{"formula": "Ca7Ti(BO3)6", "sg": "R-3", "case": "at 300 K", "xc": "ML-r²SCAN", "kL (no isotope scattering) [W/mK]": 1.7}
{"formula": "rhombohedral CdInSbS", "sg": "R3m", "case": "T = 300 K", "xc": "ML-r²SCAN+rVV10", "kL (no isotope scattering) [W/mK]": 7}
{"formula": "rhombohedral Ga2AlCrO6", "sg": "R3", "case": "T = 300 K", "xc": "ML-r²SCAN+U", "kL (no isotope scattering) [W/mK]": 16}
{"formula": "hexagonal GdSb7O19", "sg": "P-6c2", "case": "T = 300 K", "xc": "ML-r²SCAN", "kL (no isotope scattering) [W/mK]": 8}
{"formula": "tetragonal magnesium indium telluride", "sg": "I4/m", "case": "temperature: 300", "xc": "ML-r²SCAN+rVV10", "isotopically pure average lattice thermal conductivity at 300 K (r2SCAN, BTE) [W/mK]": 2.5}
{"formula": "cubic magnesium fluoride", "sg": "Pa-3", "xc": "ML-r²SCAN", "isotopically pure average lattice thermal conductivity at 300 K (r2SCAN, BTE) [W/mK]": 11}
{"formula": "trigonal Rb2PdN2", "sg": "P-3m1", "xc": "ML-r²SCAN", "isotopically pure average lattice thermal conductivity at 300 K (r2SCAN, BTE) [W/mK]": 4}
{"formula": "cubic ordered GeSe0.25S0.75", "sg": "Pm-3", "case": "temperature: 300", "xc": "ML-r²SCAN+D3", "isotopically pure average lattice thermal conductivity at 300 K (r2SCAN, BTE) [W/mK]": 2.9}
{"formula": "tetragonal Cs2AlGaSe4", "sg": "P4/nbm", "case": "temperature: 300", "xc": "ML-r²SCAN+rVV10", "isotopically pure average lattice thermal conductivity at 300 K (r2SCAN, BTE) [W/mK]": 1.6}
{"formula": "monoclinic Cd(NH3)F2·H2O", "sg": "Cm", "case": "T = 300 K", "xc": "ML-r²SCAN", "kL (no isotope scattering) [W/mK]": 2.9}
{"formula": "monoclinic Ra2HgO2Br2", "sg": "C2/m", "xc": "ML-r²SCAN+rVV10", "isotopically pure average lattice thermal conductivity at 300 K (r2SCAN, BTE) [W/mK]": 1.6}
{"formula": "CsTe2O6", "sg": "R-3m", "case": "at 300 K", "xc": "ML-r²SCAN", "kL (no isotope scattering) [W/mK]": 2.6}
{"formula": "SrFeCrO4", "sg": "Imma", "case": "at 300 K", "xc": "ML-r²SCAN+U", "kL (no isotope scattering) [W/mK]": 6}
{"formula": "rhombohedral Sr4Mn3TiO12", "sg": "R-3m", "case": "T = 300 K", "xc": "ML-r²SCAN+U", "kL (no isotope scattering) [W/mK]": 5}
{"formula": "Rb2Ba3Ag2Sb2S10", "sg": "P-1", "case": "at 300 K", "xc": "ML-r²SCAN+rVV10", "kL (no isotope scattering) [W/mK]": 0.4}
{"formula": "cubic Li3NbS4", "sg": "P-43m", "xc": "ML-r²SCAN+rVV10", "isotopically pure average lattice thermal conductivity at 300 K (r2SCAN, BTE) [W/mK]": 2.2}
{"formula": "orthorhombic Cs2BaSnTe4", "sg": "P21212", "case": "temperature: 300", "xc": "ML-r²SCAN+rVV10", "isotopically pure average lattice thermal conductivity at 300 K (r2SCAN, BTE) [W/mK]": 0.4}
{"formula": "Ba6Al2GaAg3Se15", "sg": "C2/c", "case": "at 300 K", "xc": "ML-r²SCAN+rVV10", "kL (no isotope scattering) [W/mK]": 0.5}
{"formula": "LaYTeO6", "sg": "P-31c", "case": "temperature: 300", "xc": "ML-r²SCAN", "isotopically pure average lattice thermal conductivity at 300 K (r2SCAN, BTE) [W/mK]": 5}
{"formula": "tetragonal lithium indium telluride", "sg": "P-4m2", "xc": "ML-r²SCAN+rVV10", "isotopically pure average lattice thermal conductivity at 300 K (r2SCAN, BTE) [W/mK]": 6}
{"formula": "AgGaTeS", "sg": "I212121", "case": "at 300 K", "xc": "ML-r²SCAN+rVV10", "kL (no isotope scattering) [W/mK]": 0.6}
{"formula": "GaGe2SbS6", "sg": "R3", "case": "temperature: 300", "xc": "ML-r²SCAN+rVV10", "isotopically pure average lattice thermal conductivity at 300 K (r2SCAN, BTE) [W/mK]": 2.3}
{"formula": "monoclinic platinum dinitrate", "sg": "P21/c", "case": "T = 300 K", "xc": "ML-r²SCAN", "kL (no isotope scattering) [W/mK]": 3.1}
{"formula": "orthorhombic CsLuCr4S6", "sg": "P212121", "case": "T = 300 K", "xc": "ML-r²SCAN", "kL (no isotope scattering) [W/mK]": 1.1}
{"formula": "LiRhF6", "sg": "R-3", "case": "at 300 K", "xc": "ML-r²SCAN", "kL (no isotope scattering) [W/mK]": 2.1}
{"formula": "CrTiO4", "sg": "Cc", "case": "at 300 K", "xc": "ML-r²SCAN+U", "kL (no isotope scattering) [W/mK]": 9}
{"formula": "monoclinic La2ScAlO6", "sg": "P21/c", "case": "temperature: 300", "xc": "ML-r²SCAN", "isotopically pure average lattice thermal conductivity at 300 K (r2SCAN, BTE) [W/mK]": 5}
{"formula": "Sb7AsSe8Cl8", "sg": "P1", "case": "at 300 K", "xc": "ML-r²SCAN+rVV10", "kL (no isotope scattering) [W/mK]": 0.5}
{"formula": "Ba18Po2Se9S6O", "sg": "R-3m", "case": "at 300 K", "xc": "ML-r²SCAN+rVV10", "kL (no isotope scattering) [W/mK]": 2.1}
{"formula": "monoclinic K3Ca8Nb12TlO40", "sg": "P21/c", "case": "T = 300 K", "xc": "ML-r²SCAN+U", "kL (no isotope scattering) [W/mK]": 2.0}
{"formula": "monoclinic K9In3P4N2", "sg": "C2/m", "case": "temperature: 300", "xc": "ML-r²SCAN", "isotopically pure average lattice thermal conductivity at 300 K (r2SCAN, BTE) [W/mK]": 0.7}
{"formula": "orthorhombic ZnIn2As2S", "sg": "Cmc21", "case": "temperature: 300", "xc": "ML-r²SCAN", "isotopically pure average lattice thermal conductivity at 300 K (r2SCAN, BTE) [W/mK]": 11}